Compound	Symmetry	Theory	Estimated E_gap [eV]
Ag₆Rb₂KAs₃S₁₂	Cc	ML-G0W0 with spin-orbit coupling	2.4